Predictions of a model fitted to DFT for real and hypothetical materials (not calculations)

Crystal  Symmetry  System  Functional  Result
V4SnC2As(11-23) slab  P-6m2, no. 187  -  an ML model of the study of adsorption in HSE06 (starting from r2SCAN's structures)  HSE06-calculated hydrogen adsorption energy ΔE_H -0.6 eV
Nb3Be5(010) slab  Cmmm, no. 65  -  ML-RPBE  RPBE adsorption energy of OH -1.7 eV
BaNi3P3(100) slab  Pm-3n, no. 223  -  an ML model of the study of adsorption in HSE06+D4 (starting from r2SCAN's structures)  S* adsorption energy ΔE_ads (hybrid DFT, HSE06+D4) -1.5 eV
CeGa4Al8(103) slab  I4/mmm, no. 139  -  ML-r²SCAN  meta-GGA (r2SCAN) adsorption energy for *S -2.0 eV
CaCu9Mo2(210) slab  I4_1/amd, no. 141  -  an ML model of the study of adsorption in HSE06 (starting from r2SCAN+rVV10's structures)  HSE06-calculated hydrogen adsorption energy ΔE_H -0.8 eV
Cu3Sc(112) slab  P4/mmm, no. 123  -  ML-r²SCAN  E_ads of CO (r2SCAN) -1.8 eV
Y7Se10(100) slab  Cc, no. 9  -  an ML model of the study of adsorption in HSE06+D4 (starting from r2SCAN's structures)  S* adsorption energy ΔE_ads (hybrid DFT, HSE06+D4) -2.2 eV
Cd2SnSiN4(210) slab  Pmn2_1, no. 31  -  an ML model of the study of adsorption in HSE06 (starting from r2SCAN's structures)  adsorption energy E_ads of H2O calculated with the HSE06 hybrid functional -1.0 eV
CaZn4Al2(310) slab  P4_2/mnm, no. 136  -  ML-r²SCAN  meta-GGA (r2SCAN) adsorption energy for *H -0.3 eV
zirconium tin carbide(0001) slab  P6_3/mmc, no. 194  -  an ML model of the study of adsorption in HSE06+D4 (starting from r2SCAN's structures)  H* adsorption energy ΔE_ads (hybrid DFT, HSE06+D4) -1.7 eV
VPdCuP2(112) slab  P-4m2, no. 115  -  ML-r²SCAN  E_ads of CO (r2SCAN) -1.2 eV
PbSn3S4  Pm-3m  (110) surface  ML-RPBE  adsorption energy of atomic hydrogen at the GGA-RPBE level 0.9 eV